Properties predicted by machine learning.

* La4Ru2Cl in #166, (21-31) surface plane: ML-r2SCAN+rVV10 specific surface energy 0.69 J/m²
* K15Sr4V6I18Br27 in P-1: ML-DFT-HSE06 clamped-ion dielectric permittivity ε(∞) 3.43
* CoAl(110) bonded to TiN(110): ML-r2SCAN+rVV10 (remark: this method failed a lab check) interface separation energy 3.15 J/m²
* SrCa5Cd2O8 in #65: ML-r2SCAN+D4 E_form -2.72 eV/atom